Estimated by a model fitted to DFT

* bixbyite In2O3, W on In's site next to Y on In's site: ML-estimated HSE06 binding energy, neutral complex from neutral partners 0.1 eV
* theta-Al2O3, Cl atom occupying an O site paired with Mg at an Al site: surrogate HSE06 energy gain upon Cl_O(+1) + Mg_Al(0) → Cl_O–Mg_Al(+1) 0.64 eV